{"compound": "Al(111) on ZnGa2O4(001) (spinel structure)", "method": "ML-r²SCAN+rVV10 with HSE06 band edges", "n-SBH [eV]": 0.2}
{"compound": "film of IrSi on InP(110)", "method": "ML-r2SCAN", "γ_int [J/m²]": 1.2}